compound, symmetry, method, bulk modulus [GPa]
Sr2ZnSiS5, P21/c, ML-r2SCAN+rVV10, 44.0